At the ML-DFT-r2SCAN level, the a-SiO2/a-HfO2 interface with Al–Ga oxide interlayer (cation ratio 50:50) (remark: a learned potential made the glass; this method failed a lab check; the HfO2 is largely crystalline) shows a ΔVth of 0.166 V.
At the ML-DFT-r2SCAN level, the a-SiO2/a-HfO2 interface with Ac–C oxide interlayer (cation ratio 75:25) (remark: a learned potential made the glass; this method failed a lab check; the HfO2 is largely crystalline) shows a ΔVth of -0.616 V.
According to ML-DFT-r2SCAN, amorphous SiO2/HfO2 with an oxide layer of 75% P and 25% Ta (remark: a learned potential made the glass; this method failed a lab check; the HfO2 is largely crystalline) has a ΔVth of -0.524 V.
According to ML-DFT-r2SCAN, amorphous SiO2/HfO2 with an oxide layer of Ac, at 3.6×10¹⁴ cations/cm² (remark: a learned potential made the glass; this method failed a lab check; the HfO2 is largely crystalline) has a ΔVth of -0.599 V.
According to ML-DFT-r2SCAN, the a-SiO2/a-HfO2 interface with Y–Po oxide interlayer (cation ratio 75:25) (remark: a learned potential made the glass; this method failed a lab check; the HfO2 is largely crystalline) has a ΔVth of -0.684 V.
According to ML-DFT-r2SCAN, an amorphous SiO2–HfO2 dielectric stack whose zirconium oxide interlayer contains 3.6×10¹⁴ cations per square centimetre (remark: a learned potential made the glass; this method failed a lab check; the HfO2 is largely crystalline) has a ΔVth of -0.091 V.
According to ML-DFT-r2SCAN, amorphous SiO2/HfO2 with an oxide layer of 50% P and 50% Rb (remark: a learned potential made the glass; this method failed a lab check; the HfO2 is largely crystalline) has a ΔVth of -1.192 V.
At the ML-DFT-r2SCAN level, an amorphous SiO2–HfO2 dielectric stack whose gadolinium oxide interlayer contains 3.6×10¹⁴ cations per square centimetre (remark: a learned potential made the glass; this method failed a lab check; the HfO2 is largely crystalline) shows a ΔVth of -0.446 V.
At the ML-DFT-r2SCAN level, a-SiO2/(Al,Lu)Ox/a-HfO2 (interlayer with Al:Lu = 50:50 and 10.9×10¹⁴ cations cm⁻²) (remark: a learned potential made the glass; this method failed a lab check; the HfO2 is largely crystalline) shows a ΔVth of -0.091 V.
According to ML-DFT-r2SCAN, the a-SiO2/a-HfO2 interface with Rb–Sc oxide interlayer (cation ratio 75:25) (remark: a learned potential made the glass; this method failed a lab check; the HfO2 is largely crystalline) has a ΔVth of -1.669 V.
According to ML-DFT-r2SCAN, amorphous SiO2/HfO2 with an oxide layer of 50% Mg and 50% Ta (remark: a learned potential made the glass; this method failed a lab check; the HfO2 is largely crystalline) has a ΔVth of -0.162 V.
At the ML-DFT-r2SCAN level, the a-SiO2/a-HfO2 interface with Sr–Zr oxide interlayer (cation ratio 75:25) (remark: a learned potential made the glass; this method failed a lab check; the HfO2 is largely crystalline) shows a ΔVth of -0.946 V.